Calculated results with some random noise added

[approximate HSE06] monoclinic Ga₂O₃, vacancy–vacancy complex (V_{O}–V_{O}) (remark: v_O–v_O(+4) has rearranged away from the named sites): charge-state transition level (2+/4+) referenced to the VBM = 1.96 eV
[approximate HSE06] HfO₂ (No. 29), lanthanum-for-hafnium substitution (remark: the host may rearrange around La_Hf(+1)): charge-state transition level (0/1+) referenced to the VBM = 0.54 eV
[approximate HSE06] sapphire (Al₂O₃), germanium–gallium complex (Ge_{Al}–Ga_{Al}): charge-state transition level (1−/1+) referenced to the VBM = 6.02 eV
[approximate HSE06] Si, vacancy–aluminum complex (V_{Si}–Al_{Si}) (remark: at or just beyond a band edge in HSE06): charge-state transition level (3−/2−) referenced to the VBM = 1.26 eV